For CeRhIn₄.₈₈Sn₀.₁₂: ML-estimated work function ≈ 4.45 electron volts
For MoS₀.₂₃Se₁.₇₇ (P6₃/mmc), the room-temperature ML-estimated energy gap is 1.54 eV.